Q: What does ML-r2SCAN give for orthorhombic La8Sc3Al3ZnCu2 [Cmmm, orthorhombic]?
A: The intraband plasma frequency is 2.15 eV.

Q: What does ML-r2SCAN+rVV10 give for amorphous La–Al–O (26.8 at.% La, 13.2 at.% Al and 60 at.% O) (remark: a learned potential made the glass)?
A: The modulus of elasticity in tension is 86 GPa.

Q: What does ML-r2SCAN give for the (0001) surface of Zn4Sn3Ge [P-3m1]?
A: The OH adsorption energy (r2SCAN) is -0.10 eV.

Q: What does ML-r2SCAN give for the (001) surface of Ga5Zn3 [C2/m]?
A: The specific surface energy is 0.51 J m-2.

Q: What does ML-r2SCAN+rVV10 give for monoclinic Ti2O3Se [P2_1, monoclinic]?
A: The modulus of rigidity is 54 GPa.

Task: estimate the ML-r2SCAN result for tetragonal Th5S2Al [I4/mcm, tetragonal].
Answer: modulus of rigidity 36.9 GPa

Task: estimate the ML-r2SCAN result for orthorhombic Tl2Cd6BrOF11 [Ama2, orthorhombic].
Answer: compression modulus 64 GPa

Task: estimate the ML-r2SCAN+U result for trigonal NaSn(GeO4)2 [P-3, trigonal].
Answer: effective mass (holes) 6.9 m0

Task: estimate the ML-r2SCAN+rVV10 result for cubic lanthanum oxide (110)/Al5C3N (0001) (remark: this method failed a lab check).
Answer: work of separation W_sep 1.02 J m-2

Task: estimate the ML-r2SCAN result for rhombohedral TaPd5Pt6 [R-3m, rhombohedral].
Answer: electrical resistivity at 300 K 24.7 μΩ-cm

Task: estimate the ML-r2SCAN with HSE06's shift result for amorphous GeSe (atomic ratio Ge:Se = 55:45) (remark: a learned potential made the glass; this method failed a lab check).
Answer: predicted optical band gap (Tauc) 0.73 eV

Q: What does ML-r2SCAN+rVV10 give for molybdenum trioxide (100)/beryllium carbide (111), fit 2 (remark: this method failed a lab check)?
A: The work of separation W_sep is 1.10 J m-2.

Q: What does ML-r2SCAN give for tetragonal Ca3Hf5C5O3 [P4/nmm, tetragonal]?
A: The modulus of rigidity is 127 GPa.

Task: estimate the ML-r2SCAN result for BaMoO4 [C2/m].
Answer: effective mass (holes) 8.0 m0

Task: estimate the ML-r2SCAN result for monoclinic Sr4AgAu2Ga [P2/m, monoclinic].
Answer: intraband plasma frequency 3.27 eV

Q: What does ML-r2SCAN give for trigonal Lu3C2 [P-3m1, trigonal]?
A: The intraband plasma frequency is 2.39 eV.

Q: What does ML-r2SCAN+rVV10 give for C2/c BiO2(100) on Fdd2 Au2O3(110) (remark: this method failed a lab check)?
A: The work of separation W_sep is 1.38 J m-2.

Q: What does ML-r2SCAN give for tetragonal LaIr4Nb6 [I-42m, tetragonal]?
A: The predicted band gap is 0.00 eV.

Task: estimate the ML-HSE06 result for monoclinic Y3(AlO3)2F3 [C2/c, monoclinic].
Answer: ε_∞ 3.05

Task: estimate the ML-r2SCAN result for La6Zr3N10 [Cm].
Answer: compression modulus 132 GPa

Q: What does ML-r2SCAN+D4 give for monoclinic TaTe3 [P2_1/m, monoclinic]?
A: The heat of formation is -0.32 eV per atom.

Task: estimate the ML-r2SCAN+rVV10 result for amorphous Si–B–O–N (37.3 at.% Si, 1.6 at.% B, 29.3 at.% O and 31.8 at.% N) (remark: a learned potential made the glass).
Answer: mass density ρ_m 2.71 g/cm³

Task: estimate the ML-r2SCAN result for tetragonal KBa2O(PO4) [I4/mcm, tetragonal].
Answer: compression modulus 63 GPa

Task: estimate the ML-RPBE result for the (111) surface of cubic PdAl2 [Fm-3m, cubic].
Answer: RPBE-calculated hydrogen adsorption energy ΔE_H* -0.12 eV

Task: estimate the ML-r2SCAN result for the neutral V_N defect in monoclinic W4Ge2N [C2/m, monoclinic] (N-rich).
Answer: ΔE_f 1.05 eV

Task: estimate the ML-r2SCAN result for Zn in Au at 550 K.
Answer: free energy of solute segregation to grain boundaries -0.18 eV

Task: estimate the ML-r2SCAN result for Ca dissolved in Ti at 750 K.
Answer: free energy of solute segregation to grain boundaries -0.31 eV

Task: estimate the ML-r2SCAN result for tetragonal YBi2S4I [P4/mmm, tetragonal] (at 300 K).
Answer: isotope-pure lattice thermal conductivity (LTC) 2.55 W/mK

Q: What does ML-HSE06 + spin-orbit coupling give for In0.6875Ga0.3125As/In0.5Al0.5As0.9375Sb0.0625 on InP(001) (remark: this method failed a lab check)?
A: The conduction-band offset (In0.5Al0.5As0.9375Sb0.0625 minus In0.6875Ga0.3125As) is 0.60 eV.

Q: What does ML-r2SCAN give for Mg3Cr8Sn [R3m]?
A: The predicted band gap is 0.00 eV.

Q: What does ML-r2SCAN+U give for Cu2MnTeO6 [R3] (at 300 K)?
A: The isotope-pure lattice thermal conductivity (LTC) is 4.2 W/mK.

Q: What does ML-r2SCAN with HSE06 band edges give for Pt3Sn/Ga2AsSb (110) (remark: this method failed a lab check)?
A: The Schottky barrier Φ_n is 0.20 eV.